Crystal, Theory, Remark, per-atom formation energy [eV/atom]
amorphous Si0.64Al0.25La0.11O1.511N0.206, ML-r2SCAN, a learned potential made the glass, -2.80